Estimates, from a fitted model

For each compound: ML-estimated direct gap [eV]; ML-estimated Debye temperature [K]; ML-estimated formation enthalpy [eV/atom]
BaAl2S4 is 4.73 291 -1.81
SnH6CNF3 is 6.02 251 -0.97
LiTbZnAs2 is 1.34 319 -0.99